Learned estimates of DFT results for known or invented materials (not simulated directly):

Q: What does ML-DFT (r2SCAN) give for La2Ni8Sb (space group Amm2)?
A: The Drude plasma energy ħΩ_p is 2.32 eV.

Task: estimate the ML-HSE06 with spin–orbit coupling result for the GaAsSb (Sb content 50%)/In0.3125Ga0.6875As0.875P0.125 heterojunction, coherently strained to (001)-oriented In0.625Al0.375As (remark: this method failed a lab check).
Answer: Ev(GaAs0.5Sb0.5) - Ev(In0.3125Ga0.6875As0.875P0.125) 0.28 eV

Task: estimate the ML-hybrid DFT (HSE06) result for amorphous Ga10Si5Te44As41 (remark: a learned potential made the glass).
Answer: predicted energy gap excluding band tails 1.47 eV

Task: estimate the ML-DFT (r2SCAN) result for a dilute Bi impurity in elemental chromium (space group Im-3m).
Answer: solution enthalpy referenced to the pure solute element 2.97 eV

Task: estimate the ML-DFT (r2SCAN) result for BaTa2B6 (space group P6/mmm).
Answer: bulk elastic modulus 190 GPa

Task: estimate the ML-DFT (r2SCAN) result for LaTiSi (space group P2_13).
Answer: modulus of elasticity in shear 33.7 GPa

Task: estimate the ML-DFT (r2SCAN) result for amorphous 68.4SiO2-23Sc2O3-8.6La2O3 (mol%) (remark: a learned potential made the glass).
Answer: predicted gap with tail states 4.36 eV

Q: What does ML-DFT (r2SCAN) give for MnFe7Sb2As14 (space group Pnnm)?
A: The bulk elastic modulus is 106 GPa.

Task: estimate the ML-DFT (r2SCAN) result for TiGe2 on GaN(000-1).
Answer: interface energy 1.16 J m-2

Task: estimate the ML-DFT (r2SCAN) result for NaGd4S5 (space group I4/m).
Answer: Drude plasma energy ħΩ_p 3.61 eV

Task: estimate the ML-DFT (r2SCAN) result for Fe3Ni3Ga2 (space group Cm).
Answer: Drude plasma energy ħΩ_p 5.11 eV

Q: What does ML-DFT (r2SCAN) give for the (10-2) surface of Ca11Si9As16 (space group P1) (from the bulk band edges)?
A: The E_vac − E_VBM is 4.28 eV.

Q: What does ML-HSE06+D3 give for K7SbS2 (space group Imma)?
A: The predicted electronic band gap is 1.35 eV.

Task: estimate the ML-r2SCAN+rVV10 result for Ca3Al2As4(110) surface (space group Pnnm) (from the bulk band edges).
Answer: E_vac − E_VBM 3.78 eV

Q: What does ML-r2SCAN+U give for Sr3Cu2O5 (space group P222_1)?
A: The predicted electronic band gap is 1.59 eV.

Task: estimate the ML-r2SCAN+U+rVV10 result for Mg5Fe2NiAs4O19 (space group P2_1/c).
Answer: predicted electronic band gap 2.65 eV

Q: What does ML-DFT (r2SCAN) give for Cs2GeH6 (space group Fm-3m)?
A: The formation energy is -0.17 eV atom⁻¹.

Task: estimate the ML-r2SCAN+rVV10 result for the (110) surface of Ag2SiO3 (space group Cmc21).
Answer: specific surface energy 0.81 J m-2

Q: What does ML-DFT (r2SCAN) give for BeZn4Se5 (space group P63/mmc)?
A: The electronic contribution to the dielectric constant from r2SCAN is 6.42.

Task: estimate the ML-r2SCAN+rVV10 with HSE06 band edges result for Fe on the Ca site in BaCa2P2 (space group P-3m1) (remark: further charges may be stable).
Answer: (+/0) CTL above the VBM 0.86 eV

Q: What does ML-DFT (r2SCAN) give for LiSr3TaO6 (space group R-3c) (at 300 K)?
A: The lattice contribution to thermal conductivity in the isotopically pure limit is 1.82 W/m·K.

Q: What does ML-r2SCAN+rVV10 give for K8Pb3MgCl16 (space group C2/m)?
A: The modulus of elasticity in shear is 9.3 GPa.

Task: estimate the ML-DFT (r2SCAN) result for the neutral O vacancy in tribarium silicate (space group P4/ncc) (O-rich).
Answer: energy of formation 6.22 eV

Task: estimate the ML-r2SCAN+rVV10 result for Sr5SnSe6 (space group C2/m).
Answer: modulus of elasticity in shear 29.6 GPa